Estimated by a model fitted to DFT

Task: estimate the ML-estimated r²SCAN+rVV10 result for Fm-3m VH2(110) on Cc Cu2SiS3(010) (remark: this method failed a lab check: work of separation).
Answer: work of separation 1.58 J m-2

Q: What does ML-estimated r²SCAN+rVV10 give for P-6m2 LiPd(10-10) on Im-3m V(111)?
A: The work of separation is 3.86 J m-2.

Task: estimate the ML-estimated r²SCAN+rVV10 result for C2/m Nb2Se(001) on Pbam Y4C5(110).
Answer: work of separation 1.53 J m-2

Q: What does ML-estimated r²SCAN+rVV10 give for ZnSb(010) on InOF(101)?
A: The work of separation is 1.06 J m-2.

Task: estimate the ML-estimated r²SCAN+rVV10 result for W(110) on MoC(10−10) (tungsten carbide structure) (remark: this method has passed no lab check, and failed one on pairs that react).
Answer: work of separation 6.11 J m-2

Q: What does ML-estimated r²SCAN+rVV10 give for MoN(10-11) on W2B(101)?
A: The work of separation is 5.13 J m-2.

Q: What does ML-estimated r²SCAN+rVV10 give for tetragonal MoO2(100) on SrHg(110)?
A: The work of separation is 1.79 J m-2.

Task: estimate the ML-estimated r²SCAN+rVV10 result for P-3m1 CaMg2Bi2(10-11) on R-3m Bi2Se3(0001).
Answer: work of separation 0.34 J m-2

Q: What does ML-estimated r²SCAN+rVV10 give for Nb(100) on Rh(111)?
A: The work of separation is 5.3 J m-2.

Task: estimate the ML-estimated r²SCAN+rVV10 result for ZnSe2(110) on AgInTe2(110).
Answer: work of separation 0.7 J m-2

Q: What does ML-estimated r²SCAN+rVV10 give for LiPd(10-10) on Rh(100)?
A: The work of separation is 3.99 J m-2.

Q: What does ML-estimated r²SCAN+rVV10 give for NbO(100) on In(101)?
A: The work of separation is 2.28 J m-2.